Output of a DFT surrogate for real and hypothetical materials (not first-principles results).

## GaRhF6 (#148)
ML-r²SCAN results
incompressibility: 53 GPa